These calculated values have been blurred a little, so none is exact

| formula | symmetry | system | theory | remark | result |
|---|---|---|---|---|---|
| monoclinic ZrO2 | P21/c | C on O's site next to Ti on Zr's site | approximate HSE06 | - | pair binding energy (C_O(+2) + Ti_Zr(0) → C_O–Ti_Zr(+2)) 1.65 eV |
| cubic diamond (C) | - | nearest-neighbor pair of a hydrogen atom at an interstitial site and a hydrogen interstitial | approximate HSE06 | - | complex binding energy with E_F at mid-gap 2.76 eV |
| alpha-Al2O3 | R-3c | interstitial O atom and the Ga-on-Al substitution side by side | approximate HSE06 | - | transition level above valence band (0/-2) 4.16 eV |
| BN | F$\bar{4}$3m | diffusion of interstitial vanadium, zinc-blende, +2 charge state, unpaired electrons: 3 | approximate hybrid DFT (HSE06) | If the spin changes on the way, to 1 unpaired electrons, the barrier in r2SCAN could be as low as 1.42 eV; If the spin changes on the way, to 1 unpaired electrons, the barrier in HSE06 could be as low as 1.44 eV | migration barrier (in all three dimensions) 1.87 eV |
| alpha-quartz SiO2 | P3221 | nearest-neighbour configuration of Hf at a site normally held by Si and a single Si vacancy | approximate HSE06 | the host may rearrange around Hf_Si–v_Si(-1); Hf_Si–v_Si can rearrange into a lower defect | transition level above valence band (0/-1) 2.72 eV |
| ZnS | F-43m | diffusing Be interstitials with charge +2, zinc-blende | approximate r2SCAN | - | migration barrier (in all three dimensions) 0.91 eV |
| HfZrO4 | Pc | substitutional C on the O sublattice, an ordered alloy | approximate HSE06 | the host may rearrange around C_O(+4) | transition level above valence band (+4/+3) 3.26 eV |
| Y3Al5O12 | - | interstitial Ta atom, q = +2, garnet, unpaired electrons: 1 | approximate r2SCAN | By the program's test, r2SCAN's top is a crossing of two electronic states, and not a smooth saddle | hopping barrier for long-range diffusion (in all three dimensions) 1.98 eV |